All values below are estimates from a machine-learned model of what the named method would give, not calculations or measurements. Some random noise has been added.

Here the segregation energy (energy change on moving the dopant from inside the semiconductor to its most stable interface site) for Mo at an interstitial site at the Si(110) face beneath a layer of ZrSi (remark: an idealized interface) is given by ML-r2SCAN as -2.4 eV.
As for the Ti interstitial at the interface between CuTe and Si(001) (remark: an idealized interface), the minimum segregation energy (interface minus semiconductor interior, at the most favourable site) with ML-r2SCAN comes out at -0.6 eV.
Note that the ML-r2SCAN dopant segregation energy (best interface site relative to the semiconductor interior, negative if the interface is preferred) for RuZn3 on Si(001) with vanadium at an interstitial site at the interface (remark: an idealized interface) is about -2.6 eV.
What does ML-r2SCAN give for the segregation energy (negative when the best interface site is more stable than a site inside the semiconductor) of one Zn atom in place of a host Si atom at the interface between Ni2Si and SiGe(001) (remark: an idealized interface)? -0.6 eV.
Using ML-HSE06, we find that the neutral-pair binding energy (positive when the pair is more stable than its separate neutral parts) for a defect pair in wurtzite GaN with one S atom in place of a host N atom next to Cd substituting for Ga is 3.5 eV.
System: S at an interstitial site at the junction of K and Si(111) (remark: an idealized interface); functional: ML-r2SCAN; best-site segregation energy (interface minus semiconductor interior): -5.0 eV.
In this work, the binding energy (separated minus paired, all defects neutral) for F occupying one Ge site directly beside Na substituting for Ge in germanium at the ML-HSE06 level is 3.0 eV.
System: interstitial Ti paired with the N_i defect at nearest-neighbour distance in bixbyite Y2O3; functional: ML-HSE06; pair stabilization energy (energy saved by combining two neutral defects into a neutral complex): about 6.2 eV.
System: SiGe, ordered as zinc blende (the real alloy is random) with Ag substituting for Ge sitting right next to a single Au atom replacing Si; functional: ML-HSE06; association energy (energy released on pairing, with all species neutral): 0.90 eV.
Using ML-r2SCAN, we find that the segregation energy (minimum dopant energy over interface sites minus its energy within the semiconductor) for a single F interstitial at the interface that Si(111) forms with Zn (remark: an idealized interface) is -1.18 eV.
Modelling the Ir(111)/Pt-ended delafossite-type PtCoO2(0001) interface after the addition of 2.1e14 atoms/cm² of Al (remark: not checked against measurements) with ML-r2SCAN, one finds that the relaxed work of separation is 4.1 J/m2.
ML-r2SCAN | one F atom in an interstitial position at the Hf/Si(110) interface (remark: an idealized interface) | segregation energy (final minus initial energy as the dopant leaves the semiconductor interior for the best interface site) | -2.0 eV
ML-HSE06 binding energy (drop in energy from two distant neutral defects to one neutral pair) for the first-neighbour pair formed by an extra Li atom between lattice sites and Pd at an interstitial site in SrTiO3 (I4/mcm): about 0.81 eV.
Going by ML-HSE06, the pairwise binding energy for the S_Sb substitutional defect immediately neighbouring Li at a site normally held by Ga in GaSb (remark: all defects neutral) should be 2.2 eV.
We report the ML-HSE06 pair stabilization energy (energy saved by combining two neutral defects into a neutral complex) for Cl at an interstitial site captured by the O monovacancy in SrTiO3 (I4/mcm) as 6.31 eV.
Question: For the Si-on-Se substitution and the B-on-W substitution on neighbouring sites in monolayer WSe2 (remark: all defects neutral), what is the defect-pair binding energy in ML-HSE06? Answer: 2.09 eV.
Using ML-r2SCAN, we find that the relaxed work of separation (impurity left on the energetically preferred surface) for the Ru(0001)/In2O3(0001) (corundum structure) stack with N at 3.8 atoms per nm² between the layers (remark: not checked against measurements) is 0.13 J/m2.
